Estimated by a model fitted to DFT

1. cubic Sc2O3 in Ia-3, single Be atom replacing Sc directly beside one F atom in place of a host O atom: ML-estimated HSE06 binding energy associated with Be_Sc(0) + F_O(+1) → Be_Sc–F_O(+1) 0.53 eV
2. diamond-cubic Ge, H_Ge-C_i pair: ML-HSE06 binding energy at E_F = mid-gap 2.04 eV
3. wurtzite AlN, nearest-neighbor pair of an extra, interstitial nitrogen atom and a Li_i interstitial: ML-predicted HSE06 binding energy (positive if they attract) (Li_i(+1) + N_i(+1) → Li_i–N_i(+2)) -0.46 eV
4. θ-Al2O3 in C2/m, complex of the Si_Al substitutional defect and As occupying one O site at nearest-neighbour separation: ML-HSE06 stabilization energy of the pair in As_O(0) + Si_Al(+1) → As_O–Si_Al(+1) 0.46 eV
5. monoclinic ZrO2 in P21/c, As_Zr-In_Zr complex: ML-HSE06 binding energy (positive if they attract) (As_Zr(+1) + In_Zr(-1) → As_Zr–In_Zr(0)) 0.42 eV
6. rhombohedral LaAlO3, Be_La-Ga_La pair: ML-predicted HSE06 complex binding energy for total charge +1 0.67 eV
7. zinc-blende InP, complex of Ge at an In site and Y substituting for In: surrogate HSE06 binding energy associated with Ge_In(+1) + Y_In(0) → Ge_In–Y_In(+1) 0.05 eV
8. 2H-WSe2 in P63/mmc, nearest-neighbour configuration of Sn at a site normally held by W and the Al_W substitutional defect: estimated HSE06 binding energy of the -3 complex -0.41 eV
9. zinc-blende GaP, C on Ga's site next to F on P's site: ML-predicted HSE06 complex binding energy, C_Ga(+1) + F_P(+2) → C_Ga–F_P(+3) 0.6 eV
10. ZnTe in F-43m, complex of a Be_Zn substitution and La substituting for Zn: ML-HSE06 pair binding energy (Be_Zn(0) + La_Zn(+1) → Be_Zn–La_Zn(+1)) 0.21 eV
11. silicon, complex of an Ag atom occupying a Si site and a C interstitial: surrogate HSE06 complex binding energy, Ag_Si(0) + C_i(+1) → Ag_Si–C_i(+1) 1.38 eV
12. polar orthorhombic HfO2, one Ca atom in place of a host Hf atom and substitutional N on the O site on neighbouring sites: ML-predicted HSE06 binding energy (positive if they attract) (between neutral defects) 2.41 eV
13. diamond, B_C-V_C complex: ML-estimated HSE06 binding energy for B_C(-1) + v_C(0) → B_C–v_C(-1) 2.33 eV
14. α-quartz SiO2, Ga_Si-C_i pair: ML-estimated HSE06 fixed-charge binding energy for Ga_Si(-1) + C_i(+1) → Ga_Si–C_i(0) 1.67 eV
15. rutile GeO2 in P42/mnm, Sn substituting for Ge and F occupying one O site side by side: estimated HSE06 charge-conserving binding energy for F_O(+1) + Sn_Ge(0) → F_O–Sn_Ge(+1) -0.04 eV
16. crystalline InGaZnO4, with Ga and Zn ordered in rows, Ge on Ga's site next to a vacancy of O: surrogate HSE06 binding energy evaluated at mid-gap -0.87 eV
17. bixbyite In2O3 in Ia-3, Sb at a site normally held by In as a nearest neighbour of W at a site normally held by In: surrogate HSE06 charge-conserving binding energy for Sb_In(+2) + W_In(+3) + e⁻ → Sb_In–W_In(+4) -1.26 eV
18. wurtzite GaN in P63mc, P_N-Ti_Ga complex: ML-estimated HSE06 binding energy at E_F = mid-gap 0.08 eV
19. cubic BN, oxygen on the nitrogen site beside lanthanum in place of one boron atom: ML-predicted HSE06 Fermi-level-dependent binding energy at the conduction band's bottom 2.62 eV
20. Hf0.5Zr0.5O2 in hafnia's polar orthorhombic form, with Hf and Zr in alternate (001) planes, Al replacing a Zr atom next to Si in place of one O atom: ML-predicted HSE06 binding energy (positive if they attract) (Al_Zr(-1) + Si_O(0) → Al_Zr–Si_O(-1)) 1.11 eV
21. 4H-SiC, vacancy on the C sublattice in the first coordination shell of substitutional Sb on the C site: surrogate HSE06 energy gain upon Sb_C(+1) + v_C(+2) → Sb_C–v_C(+3) 0.6 eV
22. β-Ga2O3, Be on Ga's site next to Br on O's site: ML-estimated HSE06 binding energy (positive if they attract) (Be_Ga(-1) + Br_O(+1) → Be_Ga–Br_O(0)) 1.35 eV
23. bixbyite Y2O3, Mg atom occupying an Y site beside substitutional Ca on the Y sublattice: estimated HSE06 binding energy with the Fermi level at the conduction band's bottom -0.16 eV
24. zinc-blende GaAs in F-43m, substitutional Ga on the As site and Sr occupying one Ga site on neighbouring sites: surrogate HSE06 binding energy (positive if they attract) (Ga_As(0) + Sr_Ga(-1) → Ga_As–Sr_Ga(-1)) 0.55 eV
25. In0.5Ga0.5As, with In and Ga in alternate (001) planes (the real alloy is mostly random), nearest-neighbor pair of substitutional Ti on the In sublattice and Ge at a Ga site: estimated HSE06 association energy for Ge_Ga(+1) + Ti_In(+1) → Ge_Ga–Ti_In(+2) -0.27 eV
26. wurtzite ZnO, In on Zn's site next to Mg on Zn's site: ML-estimated HSE06 binding energy (positive if they attract) (Fermi level at the valence band's top) -0.01 eV
27. beta-Si3N4 in P63/m, vanadium at an interstitial site adjacent to Si on the N site: ML-estimated HSE06 hybrid DFT binding energy of the complex (Si_N⁺ + vanadium_i²⁺ → (Si_N–vanadium_i)³⁺, energy cost of separating the pair) -0.3 eV
28. MgO in Fm-3m, Fe on Mg's site next to Ti on Mg's site: estimated HSE06 binding energy (positive if they attract) (Fe_Mg(+1) + Ti_Mg(+2) → Fe_Mg–Ti_Mg(+3)) -0.79 eV
29. rutile SnO2 in P42/mnm, Ga_O-Cl_i pair: ML-estimated HSE06 binding energy of the +1 complex 0.95 eV
30. hexagonal La2O3 in P-3m1, C_La-Si_La pair: ML-HSE06 pair binding energy (C_La(+4) + Si_La(+1) → C_La–Si_La(+5)) 0.71 eV
31. zinc-blende SiGe in F-43m, Co_i-Li_i complex, an ordered alloy: surrogate HSE06 binding energy (positive if they attract) (between neutral defects) 0.25 eV